* AlBO₄V (space group Imma), neutral v_{O} defect, O-rich conditions: ML-r²SCAN ΔEf 6.20 eV
* BaCaSn2O6 (space group Pmn21), neutral Sn vacancy, Sn-rich: ML-r²SCAN ΔEf 10.50 eV
* Ba4Ta2O9 (space group P63/m), neutral Ta vacancy, Ta-rich: ML-r²SCAN ΔEf 14.51 eV
* Al₄Ba₃CaS₁₂Si₂₄ (space group I-4), neutral V_{Al} defect, Al-rich conditions: ML-r²SCAN ΔEf 2.35 eV
* RaSbW (space group F-43m), neutral V_{Sb} defect, Sb-rich conditions: ML-r²SCAN ΔEf 2.84 eV
* Ag₂BInS₄ (space group I-4), neutral V_{B} defect, B-rich conditions: ML-r²SCAN ΔEf 3.47 eV
* C₃HO₆Tb (space group Pnma), neutral V_{O} defect, O-rich conditions: ML-r2SCANh ΔEf 4.19 eV
* Ra4ZnSn5O15 (space group P4/mmm), neutral O vacancy, O-rich: ML-r²SCAN ΔEf 3.71 eV
* ordered MgGa₀.₅Al₀.₅ (space group P4/mmm), neutral V_{Al} defect, Al-rich conditions: ML-r²SCAN ΔEf 0.63 eV
* Ag₅Ba₂Pd₅ (space group Pmmm), neutral V_{Pd} defect, Pd-rich conditions: ML-r²SCAN ΔEf 0.89 eV
* AgHfZr (space group P-3m1), neutral V_{Ag} defect, Ag-rich conditions: ML-r²SCAN ΔEf 1.28 eV
* Ba₅O₆Ti (space group C2/m), neutral V_{O} defect, O-rich conditions: ML-r2SCAN+rVV10 ΔEf 6.49 eV
* LiMg₂O₄ (space group I4₁/amd), neutral V_{O} defect, O-rich conditions: ML-r2SCAN+U ΔEf 0.01 eV
* Ag₃Pd₃Si₄Sr₂ (space group R3m), neutral V_{Si} defect, Si-rich conditions: ML-r²SCAN ΔEf 0.87 eV
* Sm2Ga5Cu5 (space group Pmmm), neutral Cu vacancy, Cu-rich: ML-r²SCAN ΔEf 0.67 eV
* CdHLiO₄Te (space group Pmn2₁), neutral V_{Li} defect, Li-rich conditions: ML-r²SCAN ΔEf 4.99 eV
* Rh₂Sb₂Sc (space group Pmmn), neutral V_{Rh} defect, Rh-rich conditions: ML-r²SCAN ΔEf 1.02 eV
* CoO₆Pd₂ (space group P4₂/mnm), neutral V_{O} defect, O-rich conditions: ML-r²SCAN ΔEf 1.57 eV
* S8O (space group Pca21), neutral O vacancy, O-rich: ML-r2SCAN+rVV10 ΔEf 1.33 eV
* Sr6SbO4(AsO4)3 (space group R3m), neutral O vacancy, O-rich: ML-r²SCAN ΔEf 1.81 eV
* PdPt (space group P4/mmm), neutral V_{Pt} defect, Pt-rich conditions: ML-r²SCAN ΔEf 1.14 eV
* SrB2O4 (space group P21/c), neutral O vacancy, O-rich: ML-r²SCAN ΔEf 6.49 eV
* B₂O₆TlY (space group P3m1), neutral V_{Y} defect, Y-rich conditions: ML-r²SCAN ΔEf 14.66 eV
* CoMnO₆Sc₂ (space group P2₁/c), neutral V_{Mn} defect, Mn-rich conditions: ML-r2SCAN+U ΔEf 7.33 eV